{"compound": "Al11Ca", "space_group": "I4_1/amd", "method": "ML-r2SCAN", "remark": "without LO-TO splitting", "highest phonon wavenumber at q = 0 (without LO–TO splitting) [cm⁻¹]": 372}
{"compound": "Pd2Ge/ZnO(000-1) Schottky junction", "method": "ML-r²SCAN with HSE06 band edges", "remark": "this method failed a lab check", "n-type Schottky barrier height [eV]": 0.55}
{"compound": "DyPdPt", "space_group": "Pnma", "system": "(001) surface plane", "method": "ML-RPBE", "RPBE adsorption energy of C [eV]": 3.04}
{"compound": "(SiO2)0.649(Y2O3)0.209(Al2O3)0.142 glass", "method": "ML-r2SCAN", "remark": "a learned potential made the glass", "predicted band gap including tail states [eV]": 4.64}
{"compound": "HfLi3Sc3Te8", "space_group": "R-3m", "method": "ML-r2SCAN", "mh* [m0]": 0.36}
{"compound": "Zn2Mn3Sn(PO4)6", "space_group": "P1", "method": "ML-r²SCAN+U", "mh* [m0]": 6.0}
{"compound": "TlNiHoS3", "space_group": "Cmcm", "method": "ML-HSE06", "remark": "4f levels left out", "predicted bandgap [eV]": 1.60}
{"compound": "ZnCu3Mn4O12", "space_group": "Im-3", "system": "(100) surface", "method": "ML-r2SCAN", "surface energy σ [J m-2]": 1.42}
{"compound": "Ru4Ga3Ge", "space_group": "Pmmm", "method": "ML-r2SCAN", "shear modulus [GPa]": 97}
{"compound": "(Al2O3)0.653(SrO)0.248(GeO2)0.099 glass", "method": "ML-r2SCAN", "remark": "a learned potential made the glass", "predicted band gap including tail states [eV]": 3.96}
{"compound": "Cl13CsCu3Pd2Tl", "space_group": "C2/c", "method": "ML-r²SCAN+U+rVV10", "predicted bandgap [eV]": 0.80}
{"compound": "amorphous SiO2/HfO2 with an oxide layer of 75% Al and 25% Hg", "method": "ML-r2SCAN", "remark": "a learned potential made the glass; this method failed a lab check; the HfO2 is largely crystalline", "ΔVth [V]": -0.336}
{"compound": "CIn7Sn7Zn", "space_group": "P-43m", "method": "ML-PBEsol", "E_form [eV per atom]": 0.13}
{"compound": "Rb9Ba2CdIn5As10", "space_group": "Cmc21", "system": "temperature: 300", "method": "ML-r²SCAN+rVV10", "κL (avg., isotopically pure, 300 K, r2SCAN-BTE) [W/(m K)]": 0.55}
{"compound": "Cr2Ir8Pt", "space_group": "C2/m", "method": "ML-r2SCAN", "predicted bandgap [eV]": 0.00}
{"compound": "B12LaN6O12Y", "space_group": "P2/c", "system": "Y(B) defect", "method": "ML-r²SCAN with HSE06 band edges", "remark": "further charges may be stable", "E(+/0) - E_VBM [eV]": 0.88}